{"compound": "KYP4O12", "space_group": "P21", "system": "O and P on each other's sites, charge: 0", "method": "ML-r2SCAN", "energy to exchange two nearby atoms [eV]": 10.14}
{"compound": "orthorhombic BiRuH4", "space_group": "Cmcm, No. 63", "method": "ML-r2SCAN", "energy of formation [eV/atom]": 0.07}
{"compound": "Mn2Au(001) (I4/mmm) on Si(111) (Fd-3m), coincidence cell 3", "method": "ML-r2SCAN+rVV10", "remark": "this method failed a lab check", "work of separation [J/m²]": 2.94}
{"compound": "Al2N", "space_group": "P-31m", "method": "ML-r2SCAN, quasi-harmonic to first order", "mean linear thermal expansion at 300 K by r2SCAN [10⁻⁶/K]": 8.6}
{"compound": "SnP2O4", "space_group": "C2/c", "system": "(11-1) surface, from the bulk band edges", "method": "ML-HSE06", "ionization energy [eV]": 6.15}
{"compound": "orthorhombic ScNiIn2", "space_group": "Cmcm, No. 63", "method": "ML-r2SCAN", "plasma frequency [eV]": 3.69}
{"compound": "Pd(111)–1L GaS interface", "method": "ML-r2SCAN+rVV10 with HSE06 band edges", "remark": "this method failed a lab check", "electron barrier [eV]": 1.16}
{"compound": "hexagonal YNaO2", "space_group": "P63/mmc, No. 194", "system": "neutral V_Na, sodium chemical potential at its upper limit", "method": "ML-r2SCAN", "defect formation energy [eV]": 4.19}
{"compound": "vacancy-ordered double perovskite Cs2TiCl6 (331) surface", "system": "from the bulk band edges", "method": "ML-r2SCAN+rVV10", "ionization energy [eV]": 7.20}
{"compound": "monoclinic Sr4Mg3Sn2", "space_group": "C2/m, No. 12", "method": "ML-r2SCAN", "energy of formation [eV/atom]": -0.40}
{"compound": "P63/mmc Ti3Al(10-10) on P21/c LaTaO4(100)", "method": "ML-r2SCAN+rVV10", "remark": "this method failed a lab check", "work of separation [J/m²]": 2.06}
{"compound": "tetragonal Sr2PtPd3Al4", "space_group": "P-4m2, No. 115", "method": "ML-r2SCAN", "shear modulus [GPa]": 21.7}
{"compound": "trigonal RhGaIn2O6", "space_group": "P3m1, No. 156", "method": "ML-r2SCAN+U", "energy of formation [eV/atom]": -1.73}
{"compound": "Cu(Ti) alloy at 500 K", "method": "ML-r2SCAN", "free energy of segregation to grain boundaries [eV]": -0.45}
{"compound": "amorphous Ni6Se94", "method": "ML-r2SCAN+rVV10", "remark": "a learned potential made the glass", "Young's modulus [GPa]": 12.8}
{"compound": "rhombohedral Sc4Mg3Al", "space_group": "R-3m, No. 166", "method": "ML-r2SCAN", "plasma frequency [eV]": 3.06}